{"compound": "MgZnCd₂S₄", "space_group": "I4̄2m, #121", "system": "(102) face", "method": "ML-DFT (r2SCAN)", "ionization energy [eV]": 6.38}
{"compound": "ordered MgTe₀.₅Se₀.₅", "space_group": "P6₃/mmc, #194", "system": "(101̄1) face", "method": "ML-r2SCAN+rVV10", "ionization energy [eV]": 5.05}
{"compound": "NaCaLuN₄", "space_group": "Pnma, #62", "system": "(100) face", "method": "ML-DFT (r2SCAN)", "ionization energy [eV]": 2.23}
{"compound": "Al₂Sn(FeO₃)₂F₂", "space_group": "P2₁/c, #14", "system": "(111̄) face", "method": "ML-DFT (r2SCAN)", "ionization energy [eV]": 4.38}
{"compound": "scandium orthoniobate", "space_group": "Pmmn, #59", "system": "(010) face", "method": "ML-r2SCAN+U", "ionization energy [eV]": 7.77}
{"compound": "Ca₅Sb₂As₂", "space_group": "Cmce, #64", "system": "(100) face", "method": "ML-DFT (r2SCAN)", "ionization energy [eV]": 4.48}
{"compound": "Ba3ScRuO6", "space_group": "R-3c", "system": "(01-12) surface", "method": "ML-DFT (r2SCAN)", "ionization energy [eV]": 1.92}
{"compound": "KCuGaF₆", "space_group": "Pnma, #62", "system": "(102) face", "method": "ML-r2SCAN+U", "ionization energy [eV]": 7.19}